Approximate values from a learned model for possibly hypothetical materials.

[ML-r2SCAN+rVV10] Ca3P2Pt6Si4 (space group I-4m2), (101) face: surface energy = 1.27 J/m2
[ML-r2SCAN+rVV10] AcNP2Zn3 (space group Immm): mean electron effective mass = 0.263 m_e
[ML-DFT-r2SCAN] H2Si2O3 (space group P321): mean electron effective mass = 1.22 m_e
[ML-r2SCAN+rVV10 with HSE06 band edges] Ag2CdGeSe2Te2 (space group C2), point defect Vac_Ag, defect formation energy minimized over growth conditions (remark: further charges may be stable): formation energy with Fermi level in mid gap = 0.22 eV
[ML-r2SCAN+rVV10 with HSE06 band edges] Bi2Se3 (space group R-3m), point defect I_Se (remark: further charges may be stable): transition level above valence band (+1/0) = 0.82 eV
[ML-DFT-r2SCAN] Rb8LiPaP2O12 (space group P21): hole mass = 17.7 m_e
[ML-r2SCAN+rVV10 with HSE06 band edges] IrSi(010)/B(11-20), lattice match 2 (remark: this method failed a lab check): electron barrier = 2.06 eV
[ML-RPBE] ordered MnZnScSn0.5Ge0.5 (space group Amm2), (001) face: adsorption energy of C by RPBE = 1.92 eV